Surrogate-model predictions (not calculations):

Ru2B3/SiGe(110) interface
functional: ML-r²SCAN with HSE06 band edges
remark: this method failed a lab check
n-type barrier height: 0.64 eV

RuZn3/InGaP2(110) interface
functional: ML-r²SCAN with HSE06 band edges
remark: this method failed a lab check
n-type barrier height: 0.81 eV

RhSi/6H-SiC(0001) interface
functional: ML-r²SCAN with HSE06 band edges
remark: this method failed a lab check
n-type barrier height: 1.36 eV

Y3Si5/AlN(0001) interface
functional: ML-r²SCAN with HSE06 band edges
remark: this method failed a lab check
n-type barrier height: 2.38 eV